- CaCu2Te2 (P-3m1), (10-12) surface, from the bulk band edges: ML-DFT-r2SCAN ionization energy 4.15 eV